ML estimates (not calculations):

In0.25Al0.6875Ga0.0625As0.4375P0.5625/Al0.8125Ga0.1875As on InP(110)
functional: ML-HSE06 + SOC
remark: this method failed a lab check
valence band discontinuity ΔE_v (positive if higher in In₀.₂₅Al₀.₆₈₇₅Ga₀.₀₆₂₅As₀.₄₃₇₅P₀.₅₆₂₅): -0.1 eV

WSi2 on ZnO(10-10)
functional: ML-r2SCAN with HSE06 band edges
remark: this method failed a lab check
n-type Schottky barrier height: -0.1 eV

orthorhombic ZrAg₂As (Pnma, no. 62)
functional: ML-r2SCAN+rVV10
estimated VBM–CBM gap: 0.0 eV

largely disordered LaCr on amorphous HfO2
functional: ML-r2SCAN
remark: a learned potential made the glass
unrelaxed work of adhesion: 3.5 J m-2